Estimates for ideal, clean interfaces

{"formula": "CuPd(110)–anti-CdI2-type Ta₂C(01−12) interface", "xc": "ML-predicted r2SCAN+rVV10", "remark": "this method has passed no lab check, and failed one on pairs that react", "work of separation [J/m²]": 3.8}
{"formula": "P21/c MoO2(010) on P-6m2 WC(10-11)", "xc": "ML-predicted r2SCAN+rVV10", "work of separation [J/m²]": 2.9}
{"formula": "film of cubic Laves phase YPt₂(110) on B2 YbIn(110)", "xc": "ML-predicted r2SCAN+rVV10", "work of separation [J/m²]": 3}
{"formula": "film of Cu3Au-type NbIr₃(100) on rhombohedral Sb(0001)", "xc": "ML-predicted r2SCAN+rVV10", "work of separation [J/m²]": 2.8}
{"formula": "film of cubic Fe(110) on cubic BAs(110)", "xc": "ML-predicted r2SCAN+rVV10", "remark": "this method failed a lab check: work of separation", "work of separation [J/m²]": 3}
{"formula": "P213 CoSi(111) on P21/m V2O5(001)", "xc": "ML-predicted r2SCAN+rVV10", "remark": "this method failed a lab check: work of separation", "work of separation [J/m²]": 1.7}
{"formula": "Fm-3m Ir(100) on Pbam Ru5Si3(110)", "xc": "ML-predicted r2SCAN+rVV10", "work of separation [J/m²]": 5.4}
{"formula": "film of tetragonal HfH₂(101) on α-Ga(111)", "xc": "ML-predicted r2SCAN+rVV10", "work of separation [J/m²]": 2}
{"formula": "film of face-centered cubic Pb(100) on monoclinic Ta₂Te₃(20-1)", "xc": "ML-predicted r2SCAN+rVV10", "work of separation [J/m²]": 0.5}
{"formula": "film of α-W(110) on tetragonal Tb₂O₂Te(101)", "xc": "ML-predicted r2SCAN+rVV10", "remark": "this method failed a lab check: work of separation", "work of separation [J/m²]": 1.6}
{"formula": "Pm-3m FeCo(110) on P4/mmm TiAl(110)", "xc": "ML-predicted r2SCAN+rVV10", "work of separation [J/m²]": 4.2}
{"formula": "film of cubic CoSi(110) on cubic LiI(110)", "xc": "ML-predicted r2SCAN+rVV10", "remark": "this method failed a lab check: work of separation", "work of separation [J/m²]": 0.5}